# Neural-network predictions (not first-principles results)

We ran ML-HSE on the orthorhombic SrSn2O4(101) surface (space group Imma, No. 74) (from the bulk band edges) and found that its E_vac − E_VBM is 3.60 eV.
We ran ML-HSE on the (211) surface of AgGaCr4S8 (space group F-43m) (from the bulk band edges) and found that its E_vac − E_VBM is 6.22 eV.
When the monoclinic In2GeS4(001) surface (space group C2/m, No. 12) (from the bulk band edges) is calculated with ML-HSE, the E_vac − E_VBM is 5.43 eV.
When a (001) slab of monoclinic ScO(OH) (space group P21/m, No. 11) (from the bulk band edges) is calculated with ML-r²SCAN, the E_vac − E_VBM is 5.06 eV.
When the monoclinic CaLa3Mn4O10(010) surface (space group Pc, No. 7) (from the bulk band edges) is calculated with ML-r2SCAN+U, the E_vac − E_VBM is 3.85 eV.
When the hexagonal BeB2C2(21-30) surface (space group P63/mmc, No. 194) (from the bulk band edges) is calculated with ML-r²SCAN, the E_vac − E_VBM is 4.78 eV.
When the (110) surface of YCsTe (space group Pnma) (from the bulk band edges) is calculated with ML-r2SCAN+rVV10, the E_vac − E_VBM is 2.63 eV.
We ran ML-r2SCAN+rVV10 on the orthorhombic Rb2Th2S5(100) surface (space group Cmce, No. 64) (from the bulk band edges) and found that its E_vac − E_VBM is 2.96 eV.